Surrogate-model predictions (not simulated directly):

We ran ML-r2SCAN+rVV10 on the (001) surface of Cs7Zn12InSe16 (P1) and found that its E_surf is 0.3 J/m^2.
We ran ML-r2SCAN with HSE06 band edges on the TiAl3/CdZnTe2 (001) metal-semiconductor junction (remark: this method failed a lab check) and found that its Schottky barrier height for electrons is 0.6 eV.